Machine-learning estimates, not calculations

Q: What does ML-predicted r2SCAN+rVV10 give for P63/mmc PdTe(10-11) on I41/amd YSi2(001)?
A: The work of interfacial separation is 1.9 J m⁻².

Q: What does ML-predicted r2SCAN+rVV10 give for Cmcm AgCuS(010) on a F4̄3m ThNiSn(110) substrate?
A: The work of interfacial separation is 2.1 J m⁻².

Task: estimate the ML-predicted r2SCAN+rVV10 result for I4̄2d AgInS₂(110) on a F4̄3m InP(110) substrate.
Answer: work of interfacial separation 1.3 J m⁻²

Task: estimate the ML-predicted r2SCAN+rVV10 result for Cmcm La3TaO7(100) on P21/c Sr2B2O5(001).
Answer: work of interfacial separation 1 J m⁻²